Surrogate-model predictions for possibly hypothetical materials (not simulated directly).

When Mg23Y4Gd2C (space group Fm-3m, cubic) is calculated with ML-DFT-r2SCAN, the predicted E_g is 0.00 eV.